| compound | space group | theory | result |
|---|---|---|---|
| TlGaAl2Sb4 | P-421m | ML-r²SCAN+rVV10 | estimated bandgap energy 0.38 eV |
| cubic intermetallic BaSr<sub>7</sub>Sc<sub>8</sub>Cu<sub>16</sub> | Fm-3m | ML-r²SCAN | electrical resistivity at 300 K 43.7 uOhm cm |